Surrogate-model predictions

When the cubic HoTl(100)/cubic InAs(110) interface is calculated with ML-predicted r2SCAN+rVV10 (remark: this method failed a lab check: work of separation), the work of separation is 2 J/m².

We ran ML-predicted r2SCAN+rVV10 on the B2 YbIn(111)/β-Li3Sb(111) interface (remark: this method failed a lab check: work of separation) and found that its work of separation is 1.1 J/m².

We ran ML-predicted r2SCAN+rVV10 on the anti-ThCr2Si2-type Gd2BiO2(103)/trigonal Ag2F(10-10) interface and found that its work of separation is 1.9 J/m².

We ran ML-predicted r2SCAN+rVV10 on P63/mmc Ti3AlC2(0001) on Fm-3m MgS(100) (remark: this method failed a lab check: work of separation) and found that its work of separation is 2 J/m².

When the hexagonal Ti(10-11)/face-centered cubic Rh(100) interface is calculated with ML-predicted r2SCAN+rVV10, the work of separation is 6.5 J/m².

When the cubic LaPb3(100)/cubic HfN(100) interface is calculated with ML-predicted r2SCAN+rVV10, the work of separation is 1.5 J/m².

We ran ML-predicted r2SCAN+rVV10 on the monoclinic BaBiO3(111)/cubic C(110) interface and found that its work of separation is 2.4 J/m².

We ran ML-predicted r2SCAN+rVV10 on Fm-3m Rh(111) on Fd-3m LaNi2(100) and found that its work of separation is 3.9 J/m².

When the Mn5Si3-type Ti5Si3(10-10)/tetragonal Hf3Si2(110) interface is calculated with ML-predicted r2SCAN+rVV10, the work of separation is 4.1 J/m².

We ran ML-predicted r2SCAN+rVV10 on the cubic CsAu(100)/cubic CdS(100) interface and found that its work of separation is 1.4 J/m².

We ran ML-predicted r2SCAN+rVV10 on P-6m2 NbN(10-11) on Fm-3m Yb(111) and found that its work of separation is 2.3 J/m².

We ran ML-predicted r2SCAN+rVV10 on the orthorhombic Pd3Te2(010)/cubic GaAs(110) interface (remark: this method failed a lab check: work of separation) and found that its work of separation is 1.2 J/m².

When the B2 TbZn(100)/rhombohedral RbDyO2(0001) interface is calculated with ML-predicted r2SCAN+rVV10 (remark: this method failed a lab check: work of separation), the work of separation is 0.7 J/m².

We ran ML-predicted r2SCAN+rVV10 on the cubic Laves phase MgCu2(111)/palmierite-type Ba3V2O8(0001) interface (remark: this method failed a lab check: work of separation) and found that its work of separation is 1.2 J/m².

When the full-Heusler Co2FeGa(100)/cubic SrTiO3(100) interface is calculated with ML-predicted r2SCAN+rVV10 (remark: this method failed a lab check: work of separation), the work of separation is 2.6 J/m².

We ran ML-predicted r2SCAN+rVV10 on P-3m1 Sm2O2Se(01-11) on P3121 Se(10-10) and found that its work of separation is 0.4 J/m².

When P4/nmm PbClF(001) on Pa-3 RuS2(100) is calculated with ML-predicted r2SCAN+rVV10, the work of separation is 0.8 J/m².

We ran ML-predicted r2SCAN+rVV10 on Im-3m Na(110) on P42/mnm MnO2(100) (remark: this method failed a lab check: work of separation) and found that its work of separation is 1.8 J/m².

We ran ML-predicted r2SCAN+rVV10 on Ca(001) on ZnTiO3(0001) (ilmenite structure) (remark: this method failed a lab check: a work of adhesion's change between two substrates) and found that its work of separation is 2.1 J/m².

When the cubic KMgF3(100)/tetragonal AgIn5Se8(001) interface is calculated with ML-predicted r2SCAN+rVV10, the work of separation is 0.4 J/m².

When P4/mcc TaTe4(100) on Fm-3m Cu(111) is calculated with ML-predicted r2SCAN+rVV10, the work of separation is 1.2 J/m².

We ran ML-predicted r2SCAN+rVV10 on the V(110)/FeB-structured TiB(210) interface (remark: this method has passed no lab check, and failed one on pairs that react) and found that its work of separation is 4.8 J/m².

We ran ML-predicted r2SCAN+rVV10 on the cubic PbF2(111)/rhombohedral NiCl2(0001) interface and found that its work of separation is 0.3 J/m².

When the tetragonal NbAs(101)/hcp Er(0001) interface is calculated with ML-predicted r2SCAN+rVV10, the work of separation is 3.7 J/m².

When the hexagonal Hf5Ge3(10-11)/face-centered cubic Pb(111) interface is calculated with ML-predicted r2SCAN+rVV10, the work of separation is 2 J/m².

We ran ML-predicted r2SCAN+rVV10 on the Ag(001)/rutile-structured RuO2(100) interface (remark: this method has passed no lab check, and failed one on pairs that react) and found that its work of separation is 1.3 J/m².

We ran ML-predicted r2SCAN+rVV10 on the tetragonal Fe2B(001)/orthorhombic NiSi(001) interface and found that its work of separation is 3.9 J/m².

We ran ML-predicted r2SCAN+rVV10 on the rhombohedral YOF(0001)/cubic Ag2MoO4(111) interface and found that its work of separation is 0.6 J/m².

When the hexagonal Ru7B3(10-10)/D019 Ti3Al(10-10) interface is calculated with ML-predicted r2SCAN+rVV10, the work of separation is 5.8 J/m².

When the hexagonal Zr5Al3C(10-10)/face-centered cubic Rh(100) interface is calculated with ML-predicted r2SCAN+rVV10, the work of separation is 5.5 J/m².

When the marcasite-type OsSb2(110)/tetragonal AgGaSe2(101) interface is calculated with ML-predicted r2SCAN+rVV10, the work of separation is 0.7 J/m².

When the hexagonal WC(11-20)/SnSe(100) (Pnma) interface is calculated with ML-predicted r2SCAN+rVV10 (remark: this method failed a lab check: work of separation), the work of separation is 1.6 J/m².